Estimated by a model fitted to DFT

surrogate HSE06 hybrid DFT gives Li replacing Hf paired with Li replacing Hf in monoclinic HfO2 (P21/c) (remark: shallow levels aren't counted) a (4-/6-) transition level above the valence band of 2.72 eV.